Rough figures, taken from calculations and perturbed at random

[approximate HSE06] 4H-SiC [P63mc], single Cl atom replacing C immediately neighbouring As at a site normally held by Si: distance of the 0/-1 level below the conduction band = 0.18 eV
[approximate r2SCAN] HfO2, Sc_Hf-V_Hf pair [-5], monoclinic (remark: The guest and the vacancy have formal charges of one sign, so they may repel, and be kept together only by the definition): energy barrier for diffusion (excluding formation) (along [0 0 1]) = 2.44 eV
[approximate HSE06] diamond cubic Si [Fd-3m], one N atom in place of a host Si atom as a nearest neighbour of an interstitial C atom: neutral binding energy = 2.76 eV
[approximate HSE06] Hf0.5Zr0.5O2 in hafnia's polar orthorhombic form, with Hf and Zr in alternate (001) planes, Ti_Hf-Y_Zr complex: thermodynamic -2/-3 level above the valence band = 5.14 eV
[approximate HSE06] 2H-WS2 [P63/mmc], 1NN complex of substitutional C on the S site with the S monovacancy: transition level above valence band (0/-1) = 0.78 eV
[approximate HSE06] zinc-blende GaAs [F-43m], 1NN complex of a single Li interstitial with substitutional In on the Ga site: binding energy (positive if they attract) (In_Ga(0) + Li_i(+1) → In_Ga–Li_i(+1)) = -0.24 eV
[approximate HSE06] hexagonal GaN, nearest-neighbor pair of a H_i interstitial and a C_N substitution: complex binding energy, C_N(-1) + H_i(+1) → C_N–H_i(0) = 1.07 eV